Estimated by a model fitted to DFT

At the ML-estimated r2SCAN level, the -1 state of Na on Si moving with a neighbouring V_Si in Si (diamond-cubic) shows a migration enthalpy of 2.32 eV.

According to estimated r2SCAN, Re migration by the interstitial mechanism in SiGe (F-43m) (ordered zinc-blende, charge -1) has a migration barrier of 1.36 eV.